{"compound": "Hf2ZrIrAu2Ga3", "space_group": "Amm2, orthorhombic", "system": "neutral missing Ir atom (v_Ir), iridium chemical potential at its upper limit", "method": "ML-DFT (r2SCAN)", "energy of formation [eV]": 2.93}
{"compound": "LiSr3AlP2Se2", "space_group": "P2/m", "system": "neutral Se vacancy, Se-rich", "method": "ML-r²SCANh", "energy of formation [eV]": 5.08}
{"compound": "FrAsTeO6", "space_group": "P312, trigonal", "system": "neutral missing O atom (v_O), oxygen chemical potential at its upper limit", "method": "ML-hybrid DFT (HSE06)", "energy of formation [eV]": 2.46}
{"compound": "NaMgP", "space_group": "P4/nmm, tetragonal", "system": "neutral missing P atom (v_P), phosphorus chemical potential at its upper limit", "method": "ML-DFT (r2SCAN)", "energy of formation [eV]": 3.99}
{"compound": "Ag4CdP12", "space_group": "P21/c, monoclinic", "system": "neutral missing P atom (v_P), phosphorus chemical potential at its upper limit", "method": "ML-r²SCAN+rVV10", "energy of formation [eV]": 1.49}
{"compound": "KCu3Re6Te3S8", "space_group": "R3c, rhombohedral", "system": "neutral missing K atom (v_K), potassium chemical potential at its upper limit", "method": "ML-DFT (r2SCAN)", "energy of formation [eV]": 2.72}
{"compound": "Mg3ZnSe4", "space_group": "P-43m", "system": "neutral Se vacancy, Se-rich", "method": "ML-r²SCAN+rVV10", "energy of formation [eV]": 4.36}
{"compound": "AgCuSiTe3", "space_group": "Cc", "system": "neutral Te vacancy, Te-rich", "method": "ML-DFT (r2SCAN)", "energy of formation [eV]": 1.54}
{"compound": "Mg3Pd2", "space_group": "R-3, rhombohedral", "system": "neutral missing Mg atom (v_Mg), magnesium chemical potential at its upper limit", "method": "ML-DFT (r2SCAN)", "energy of formation [eV]": 1.70}
{"compound": "KAl2GeAs", "space_group": "P63mc, hexagonal", "system": "neutral missing As atom (v_As), arsenic chemical potential at its upper limit", "method": "ML-DFT (r2SCAN)", "energy of formation [eV]": 3.95}
{"compound": "Sr15Co19Sc14", "space_group": "R3m, rhombohedral", "system": "neutral missing Sc atom (v_Sc), scandium chemical potential at its upper limit", "method": "ML-DFT (r2SCAN)", "energy of formation [eV]": 1.46}
{"compound": "Mn5S6", "space_group": "C2/m", "system": "neutral Mn vacancy, Mn-rich", "method": "ML-r²SCAN+rVV10", "energy of formation [eV]": 2.12}
{"compound": "BaY6O12", "space_group": "P4/n, tetragonal", "system": "neutral missing O atom (v_O), oxygen chemical potential at its upper limit", "method": "ML-DFT (r2SCAN)", "energy of formation [eV]": 0.14}
{"compound": "FeCo2", "space_group": "P4/mmm, tetragonal", "system": "neutral missing Co atom (v_Co), cobalt chemical potential at its upper limit", "method": "ML-DFT (r2SCAN)", "energy of formation [eV]": 1.93}
{"compound": "Y8Bi2Pt3Se", "space_group": "Cmcm, orthorhombic", "system": "neutral missing Se atom (v_Se), selenium chemical potential at its upper limit", "method": "ML-r²SCAN+rVV10", "energy of formation [eV]": 4.67}
{"compound": "PbLa2O4", "space_group": "I-42d", "system": "neutral O vacancy, O-rich", "method": "ML-r²SCAN+rVV10", "energy of formation [eV]": 5.17}
{"compound": "CuUF6·4H2O", "space_group": "P21/c", "system": "neutral O vacancy, O-rich", "method": "ML-r²SCAN+rVV10", "energy of formation [eV]": 3.23}
{"compound": "Ba2Y6Ga2Sb3Pd9", "space_group": "P4mm, tetragonal", "system": "neutral missing Sb atom (v_Sb), antimony chemical potential at its upper limit", "method": "ML-DFT (r2SCAN)", "energy of formation [eV]": 3.28}
{"compound": "WFeO3", "space_group": "I4/m, tetragonal", "system": "neutral missing O atom (v_O), oxygen chemical potential at its upper limit", "method": "ML-r²SCAN+U", "energy of formation [eV]": 5.02}
{"compound": "Fe5In3Si2", "space_group": "Cmcm, orthorhombic", "system": "neutral missing Fe atom (v_Fe), iron chemical potential at its upper limit", "method": "ML-DFT (r2SCAN)", "energy of formation [eV]": 0.66}
{"compound": "CdAlAsSe", "space_group": "R3m", "system": "neutral Cd vacancy, Cd-rich", "method": "ML-DFT (r2SCAN)", "energy of formation [eV]": 2.96}
{"compound": "C14H28N2O12Zn", "space_group": "P-1, triclinic", "system": "neutral missing O atom (v_O), oxygen chemical potential at its upper limit", "method": "ML-r²SCAN+rVV10", "energy of formation [eV]": 2.87}
{"compound": "CuRhS2", "space_group": "R3m, rhombohedral", "system": "neutral missing S atom (v_S), sulfur chemical potential at its upper limit", "method": "ML-DFT (r2SCAN)", "energy of formation [eV]": 2.20}
{"compound": "ScHfSnN", "space_group": "P4/mmm, tetragonal", "system": "neutral missing Sc atom (v_Sc), scandium chemical potential at its upper limit", "method": "ML-DFT (r2SCAN)", "energy of formation [eV]": 2.40}